ML estimates for possibly hypothetical materials (not calculations)

TaNbPt (space group Fmm2); ML-r2SCAN; interband ε2 (0.75 eV): 47.1
Sr2Au3Ga4Si2 (space group No. 65); ML-r2SCAN; interband ε2 (0.75 eV): 40.8
Nb6GaSn (space group Cmm2); ML-r2SCAN; interband ε2 (0.75 eV): 60
Sr3Y2AlSnMo (space group No. 164); ML-r2SCAN; interband ε2 (0.75 eV): 28.6